Learned estimates of DFT results for real and hypothetical materials.

| Compound | Space group | System | Theory | Remark | Result |
|---|---|---|---|---|---|
| Y3O4F | C2/m | nitrogen-on-oxygen substitution | ML-r²SCAN with HSE06 band edges | further charges may be stable | transition level above valence band (0/-1) 2.15 eV |
| Li4CuH5 | I4/m | - | ML-r²SCAN+rVV10 | - | bulk modulus 45.3 GPa |
| CaAl2O(BO3)2 | P-31m | (11-21) surface | ML-r2SCAN meta-GGA | - | ionization potential 6.73 eV |
| LaYCdSe4 | Imma | fluorine-on-selenium substitution | ML-r²SCAN+rVV10 with HSE06 band edges | further charges may be stable | transition level above valence band (+1/0) 1.59 eV |